Machine-learning estimates for known or invented materials

ML-r2SCAN+rVV10 run on melt-quenched amorphous Hf25.8Al7Ga2.1O65.2 (remark: a learned potential made the glass) finished: mass per unit volume = 8.3 g/cm³
ML-HSE06+SOC run on Ga0.8125Al0.1875N–Mg0.3125Cd0.1875Zn0.5O heterointerface grown on GaN(10−10) (remark: this method failed a lab check) finished: valence band offset (Al0.1875Ga0.8125N relative to Mg0.3125Cd0.1875Zn0.5O) = 0.1 eV
ML-r2SCAN+rVV10 run on monolayer PbI2 on Pd(100) finished: work per unit area to rigidly separate the interface = 1.6 J m⁻²
ML-r2SCAN+rVV10 run on ThN(111) [Fm-3m]/Tc(0001) [P63/mmc] interface (remark: this method failed a lab check) finished: work of separation per unit area = 3.8 J m⁻²
ML-DFT (r2SCAN) run on Gd3BiO6 (gadolinium bismuth oxide) (space group R-3m, No. 166) finished: high-frequency dielectric constant = 5.0
ML-r2SCAN+rVV10 with HSE06 band edges run on Tl(0001) coating on lithium metasilicate-type Li2SiO3(100) finished: Schottky barrier to the conduction band = 3.2 eV
ML-DFT (r2SCAN) run on diamond(110)/In interface finished: interface energy E_int = 4.1 J m⁻²
ML-r2SCAN with HSE06 band edges run on NiSi on c-BN(110) (remark: this method failed a lab check) finished: Schottky barrier to the conduction band = 2.8 eV